Surrogate-model predictions

Crystal; Space group; Case; Method; Remark; Result
α-quartz SiO2; -; complex of the As_Si substitutional defect and Y on the Si sublattice at nearest-neighbour separation; ML-estimated HSE06; shallow levels aren't counted; transition level above valence band (+2/+1) 0.18 eV
monoclinic HfO2; -; complex of one Cu atom in an interstitial position and the K_Hf substitutional defect at nearest-neighbour separation; ML-estimated HSE06; shallow levels aren't counted; position of the +3/+2 level above the VBM 0.34 eV
zinc-blende InP; -; substitutional Mn on the In site as a nearest neighbour of the C_In substitutional defect; ML-HSE06; shallow levels aren't counted; transition level above valence band (+2/+1) 0.08 eV
silicon; -; substitutional N on the Si site in the first coordination shell of an interstitial Cr atom; surrogate HSE06; shallow levels aren't counted; transition level above valence band (+1/0) 0.23 eV
HfZrO4; Pc; Fe in place of one Zr atom next to a W atom occupying a Hf site, an ordered alloy; ML-estimated HSE06; shallow levels aren't counted; ε(-5/-6) above the valence band maximum 5.48 eV
β-Si3N4; -; nearest-neighbor pair of Zn at a Si site and Al replacing a Si atom; ML-estimated HSE06; shallow levels aren't counted; transition level above valence band (-2/-3) 2.47 eV
cubic BAs; F-43m; arsenic on the boron site next to fluorine substituting for arsenic; surrogate HSE06; shallow levels aren't counted; transition level above valence band (+2/+1) 0.22 eV
α-Al2O3; R-3c; Hf substituting for Al paired with Sc in place of one Al atom; estimated HSE06; shallow levels aren't counted; transition level above valence band (-2/-3) 7.92 eV
tetragonal SrTiO3; -; extra, interstitial C atom next to a C_i interstitial; ML-HSE06; shallow levels aren't counted; transition level above valence band (+6/+4) 1.87 eV
fluorite CaF2; -; Be_Ca substitution paired with substitutional Y on the Ca sublattice; ML-predicted HSE06; shallow levels aren't counted; transition level above valence band (+2/+1) 0.94 eV
monoclinic Ga2O3; -; Ge at a site normally held by Ga directly beside one Cr atom in an interstitial position; surrogate HSE06; shallow levels aren't counted; thermodynamic +3/+2 level above the valence band 2.41 eV
litharge-type SnO; -; aluminum in place of one tin atom paired with sodium on the tin site; surrogate HSE06; shallow levels aren't counted; transition level for 0/-2 relative to the VBM 0.54 eV